Surrogate-model predictions

ML-HSE06 gives Mg in place of one Ga atom next to Mg substituting for Ga in zinc-blende GaAs a complex binding energy with E_F at mid-gap of -0.32 eV. ML-HSE06 gives the In_Si-V_Si pair in β-Si3N4 a binding energy (positive if they attract) (In_Si(-1) + v_Si(-4) → In_Si–v_Si(-5)) of -1.42 eV. ML-HSE06 gives the Sc_Ce-V_Ce complex in ceria (CeO2) a E_B (neutral) of 0.99 eV. ML-HSE06 gives Cd on Hf's site next to S on O's site in HfO2 [Pca21] a complex binding energy for total charge +6 of 2.98 eV. ML-estimated HSE06 predicts that the Zn_Be-Li_i pair in wurtzite BeO has a binding energy of the complex formed via Zn_Be(-2) + Li_i(-1) → Zn_Be–Li_i(-3) of 0.45 eV. estimated HSE06 gives interstitial Cl next to interstitial Ni in anatase (TiO2) a binding energy (positive if they attract) (between neutral defects) of 0.39 eV. ML-HSE06 gives Ga substituting for Si directly beside a single N interstitial in silicon a pair binding energy (Ga_Si(-1) + N_i(+1) → Ga_Si–N_i(0)) of 0.93 eV. estimated HSE06 predicts that the 1NN complex of an interstitial N atom with Cr at an interstitial site in molybdenite (MoS2) [P63/mmc] has a binding energy with pair and constituents neutral of 1.79 eV.